Calculated results with some random noise added

| formula | space group | system | method | remark | result |
|---|---|---|---|---|---|
| 3C-SiC | - | boron on the silicon site next to phosphorus on the silicon site | approximate HSE06 | - | binding energy (positive if they attract) (between neutral defects) 2.52 eV |
| wurtzite GaN | P63mc | interstitial Li beside Mn substituting for Ga | approximate HSE06 | - | binding energy (positive if they attract) (Mn_Ga(-1) + Li_i(+1) → Mn_Ga–Li_i(0)) 0.45 eV |
| low quartz (SiO2) | - | complex of an Al atom occupying a Si site and a H interstitial | approximate HSE06 | Al_Si–H_i(-2) is lower with its parts further apart | binding energy (positive if they attract) (Al_Si(-1) + H_i(-1) → Al_Si–H_i(-2)) -1.08 eV |
| wurtzite AlN | P63mc | nearest-neighbour configuration of Y occupying one Al site and Ti occupying one Al site | approximate HSE06 | - | association energy for Ti_Al(+1) + Y_Al(0) → Ti_Al–Y_Al(+1) 0.15 eV |
| silicon | - | C atom occupying a Si site next to Zn substituting for Si | approximate HSE06 | - | position of the -1/-2 level above the VBM 0.67 eV |
| HfO2 | Pca21 | Si atom occupying a Hf site beside La replacing a Hf atom | approximate HSE06 | - | neutral binding energy 1.56 eV |
| β-Ga2O3 | C2/m | Ti on the Ga sublattice next to interstitial H | approximate HSE06 | - | pair binding energy (Ti_Ga(0) + H_i(+1) → Ti_Ga–H_i(+1)) 0.13 eV |
| HfZrO4 | Pc | complex of a Ta atom occupying a Hf site and Y at a Hf site, an ordered alloy | approximate HSE06 | - | defect-pair binding energy for Ta_Hf(+1) + Y_Hf(-1) → Ta_Hf–Y_Hf(0) 0.3 eV |
| alpha-Al2O3 | R-3c | first-neighbour pair formed by substitutional Mg on the Al site and a single Hf atom replacing Al | approximate HSE06 | - | ε(0/-1) − E_V 7 eV |
| h-BN | P63/mmc | Mg at a site normally held by B adjacent to the Si-on-B substitution | approximate HSE06 | - | binding energy (positive if they attract) (between neutral defects) 3.28 eV |
| fluorite CaF2 | - | 0 state of Si(i) | approximate r2SCAN | - | migration enthalpy (in all three dimensions) 0.51 eV |
| HfSiO4 | I41/amd | complex of Ti occupying one Hf site and substitutional Al on the Si site at nearest-neighbour separation | approximate HSE06 | - | ε(-1/-2) referenced to the valence band edge 4.44 eV |
| LaAlO3 | R-3c | interstitial Ag atom with charge +1, rhombohedral | approximate r2SCAN | - | long-range migration barrier (in all three dimensions) 1.28 eV |
| cuprite Cu2O | - | complex of Mg replacing a Cu atom and an O vacancy | approximate HSE06 | the host may rearrange around Mg_Cu(-1) | binding energy for Mg_Cu(-1) + v_O(0) → Mg_Cu–v_O(-1) 0.62 eV |
| La2O3 | P-3m1 | N interstitial with charge -3, hexagonal | approximate r2SCAN | - | long-range migration barrier (within the (0 0 1) plane) 1.07 eV |
| monoclinic ZrO2 | - | single F atom replacing O next to substitutional N on the O site | approximate HSE06 | F_O–N_O(+5) may not be converged | transition level for +5/+3 relative to the VBM 1.7 eV |